Estimated by a model fitted to DFT

formula, theory, remark, W_sep [J m⁻²]
I-42d CuGaS2(110) on Immm Rb2PtS2(001), ML-predicted r2SCAN+rVV10, -, 0.4
TiSi₂ (010) [Cmcm]/MoN (101̄0), ML-predicted r2SCAN+rVV10, -, 3.35
V (110)/TiO2-terminated cubic perovskite-structured BaTiO₃ (001) interface, ML-predicted r2SCAN+rVV10, this method failed a lab check: a work of adhesion's change between two substrates, 3.42
I4/mcm CoSn2(101) on Fm-3m NaF(100), ML-predicted r2SCAN+rVV10, this method failed a lab check: work of separation, 0.26
NiSi (001)/Zr (0001), ML-predicted r2SCAN+rVV10, -, 4.49
Tm (0001)/ZrB₁₂ (111), ML-predicted r2SCAN+rVV10, -, 4.91
Ti₂O (011̄1)/Nb₂Se (100), ML-predicted r2SCAN+rVV10, -, 2.42
P-3m1 Ge2As2Te5(0001) on Fdd2 Ag2O3(010), ML-predicted r2SCAN+rVV10, -, 2.8
R-3m LiPb(10-11) on Ibam V6Si5(010), ML-predicted r2SCAN+rVV10, -, 1.72
Im-3m Ra(100) on P6222 NbGe2(10-10), ML-predicted r2SCAN+rVV10, -, 1.88
Ca₄Sb₂O (001)/MgWO₄ (010), ML-predicted r2SCAN+rVV10, -, 0.94
ThRh₃ (100)/Cu₂O (110), ML-predicted r2SCAN+rVV10, this method failed a lab check: work of separation, 2.73